Provenance: each value below was estimated by a machine-learned model emulating the named method, and none was calculated or measured. Some random noise has been added.

Checked the ML-predicted r2SCAN separation energy per unit area (after relaxation, impurity kept on the side that minimizes the energy) for Ag(111) on ZrO2(111) (baddeleyite structure) with 1.0e15 F atoms per square centimetre trapped beneath the film (remark: not checked against measurements) and got 1.1 J/m².
Note on tungsten carbide-type TaN(10-10) covered first with N at a dose of 4.0e14 cm^-2 and then with Bi(0001) (remark: this method has passed no lab check, and failed one on pairs that react): relaxed interfacial work of separation with ML-predicted r2SCAN+rVV10 is 0.54 J/m2.
The table lists the ML-predicted r2SCAN work of separation (relaxed, with the impurity staying on whichever surface gives the lower energy) for Cu(111) on MoO2(100) (tugarinovite structure) with a sheet density of 7.3e14 Ti atoms per cm² where the two meet (remark: not checked against measurements) as 1.7 J/m2.
We report the ML-predicted r2SCAN+rVV10 separation energy per unit area (after relaxation, impurity kept on the side that minimizes the energy) for Y(0001) on Ta2C(01-11) (anti-CdI2 structure) with S at a dose of 1.3e15 cm^-2 between them (remark: this method has passed no lab check, and failed one on pairs that react) as about 1.9 J/m2.
The table lists the ML-predicted r2SCAN+rVV10 relaxed interfacial work of separation for a film of Pd(001) on Pd-ended PdCoO2(0001) (delafossite structure) with N at an areal density of 8.5 nm^-2 at the interface (remark: this method has passed no lab check, and failed one on pairs that react) as 2.72 J/m2.
Within ML-predicted r2SCAN+rVV10, the relaxed work of separation for the NiAl(110)-on-TiC(110) (rock salt structure) interface carrying 1.1e15 atoms/cm² of N (remark: this method has passed no lab check, and failed one on pairs that react) comes to 2.6 J/m².
In the case of In(101) on Al-ended Ti2AlN(0001) (211 MAX structure) with a sheet density of 2.9e14 S atoms per cm² where the two meet (remark: not checked against measurements), the film-substrate work of separation (including relaxation, with the impurity remaining on the surface where it is more stable) from ML-predicted r2SCAN is 0.57 J/m2.
Method: ML-predicted r2SCAN+rVV10; property: film-substrate work of separation (including relaxation, with the impurity remaining on the surface where it is more stable); structure: C40-type TaSi2(11-21) coated with Au(111), with 1.3e15 H atoms per square centimetre at the boundary (remark: this method has passed no lab check, and failed one on pairs that react); value: 1.20 J/m².
Within the ML-predicted r2SCAN+rVV10 approximation, the relaxed film-substrate work of separation for the interface between Cu3Au(111) and rutile-type IrO2(101) containing Cl at a coverage of 0.19 ML (remark: this method has passed no lab check, and failed one on pairs that react) takes the value about 1.0 J/m².
When Nb(110) in contact with HfO2(210) (polar orthorhombic hafnia structure) across an interface containing 7.9 atoms of C per square nanometre (remark: not checked against measurements) is treated with ML-predicted r2SCAN, the interfacial work of separation (both surfaces relaxed, impurity retained by the one that binds it more strongly) is 1.03 J/m².
Modelling an overlayer of CuZn(110) on La2O3(0001) (A-type sesquioxide structure) with Mn at 2/3 monolayer coverage at the buried interface (remark: not checked against measurements) with ML-predicted r2SCAN, one finds that the interfacial work of separation (both surfaces relaxed, impurity retained by the one that binds it more strongly) is 1.6 J/m2.
Question: For Fe(110) on Pd-ended PdCoO2(0001) (delafossite structure) with P impurities at 1.2e15 cm⁻² trapped beneath the film (remark: not checked against measurements), what is the work of adhesion (energy per area to part the interface into relaxed surfaces, leaving the impurity where the energy is lower) in ML-predicted r2SCAN? Answer: 4.1 J/m2.
In ML-predicted r2SCAN+rVV10, the impurity-modified work of separation associated with the CuAu(101)/rock salt-type LiF(001) boundary decorated with 3.8 Cr atoms per square nanometre (remark: this method failed a lab check: a work of adhesion's change between two substrates) is 0.86 J/m2.
Note on Bi(0001) bonded to NiSi(011) (MnP structure) with a sheet density of 9.1e14 C atoms per cm² in between (remark: not checked against measurements): relaxed work of separation (cost per unit area of detaching the film, with the impurity on the more favourable face) with ML-predicted r2SCAN is 0.1 J/m2.
